Predictions of a model fitted to DFT for real and hypothetical materials (not first-principles results):

We ran ML-DFT (r2SCAN) on orthorhombic Zr<sub>5</sub>Mn<sub>5</sub>Sb<sub>6</sub> (space group Amm2, no. 38) and found that its ω<sub>p</sub> is 2.06 eV.